Estimated by a model fitted to DFT

surrogate r2SCAN+rVV10 predicts that Fd-3m LaRh2(110) on Fm-3m Pd(110) has a work of separation of 4.3 J/m2.
surrogate r2SCAN+rVV10 predicts that cubic ScPd3(100) covered by orthorhombic ZrPtGe(001) has a work of separation of 3.4 J/m2.
surrogate r2SCAN+rVV10 gives orthorhombic Pd3S(001) covered by orthorhombic Zr3AlN(010) a work of separation of 4.4 J/m2.
surrogate r2SCAN+rVV10 predicts that rhombohedral NaLuS2(10-14) covered by cubic MgSe(100) has a work of separation of 1.1 J/m2.
surrogate r2SCAN+rVV10 gives tetragonal MoO2(100) covered by orthorhombic Fe3Al2Si4(010) a work of separation of 2.2 J/m2.
surrogate r2SCAN+rVV10 predicts that a film of TiN(001) on YPO4(100) (remark: this method failed a lab check: a work of adhesion's change between two substrates) has a work of separation of 0.8 J/m2.
surrogate r2SCAN+rVV10 gives tetragonal Ti5Si4(101) covered by tetragonal Ta4N5(001) a work of separation of 2.6 J/m2.
surrogate r2SCAN+rVV10 predicts that cubic ZrO2(110) covered by columbite CaNb2O6(010) has a work of separation of 2 J/m2.
surrogate r2SCAN+rVV10 gives tetragonal CaMoO4(112) covered by bcc Li(110) (remark: this method failed a lab check: work of separation) a work of separation of 1.5 J/m2.
surrogate r2SCAN+rVV10 predicts that a film of Ce(111) on PbO(001) (remark: this method failed a lab check: a work of adhesion's change between two substrates) has a work of separation of 0.7 J/m2.